Learned estimates of DFT results (not simulated directly).

Q: What does ML-DFT-r2SCAN give for a (111) slab of Cr19Ge5 (Pmmm)?
A: The work function is 4.09 eV.

Task: estimate the ML-DFT-r2SCAN result for the (102) surface of VCrPt14 (P4/mmm).
Answer: work function 5.28 eV